Formula	Theory	Remark	Work of separation [J/m2]
GdAlO3(100) (Pnma) deposited on CaNb2O6(100) (Pbcn), lattice match 2	ML-r2SCAN+rVV10	this method failed a lab check	1.39
Nb3Te4(10-10) (P63/m) deposited on Ca4Al6O13(100) (I-43m)	ML-r2SCAN+rVV10	this method failed a lab check	0.98
Nb4AlC3(0001) (P63/mmc) deposited on TaN(100) (Fm-3m)	ML-r2SCAN+rVV10	this method failed a lab check	3.39
Gd2O3(110) (Ia-3) deposited on NaInSe2(10-14) (R-3m)	ML-r2SCAN+rVV10	this method failed a lab check	0.86
R-3m PtCoO2(0001) on P42/mnm MoO2(101)	ML-r2SCAN+rVV10	this method failed a lab check	4.70
NbSe2(0001) (P63/mmc) deposited on InGaO3(10-10) (P63/mmc)	ML-r2SCAN+rVV10	this method failed a lab check	0.44
AlInN2(010) (Pmc21) [wurtzite (10-10)] deposited on PtAl(100) (P213)	ML-r2SCAN+rVV10	this method failed a lab check	2.41
ZnGeO3(0001) (R-3) deposited on LiO(0001) (P63/mmc)	ML-r2SCAN+rVV10	this method failed a lab check	1.26
Ag2SiS3(10-1) (P21/c) deposited on Ca2Ge(100) (Pnma)	ML-r2SCAN+rVV10	this method failed a lab check	1.61
Cu(111) (Fm-3m) deposited on Y2BiO2(103) (I4/mmm)	ML-r2SCAN+rVV10	this method failed a lab check	1.55
BaSrTi2O6(110) (I4mm) [perovskite (100)] deposited on Sr2SnS4(010) (Ama2)	ML-r2SCAN+rVV10	this method failed a lab check	0.97
F-43m LuNiSb(110) on Amm2 BaTiO3(010), fit 2	ML-r2SCAN+rVV10	this method failed a lab check	1.64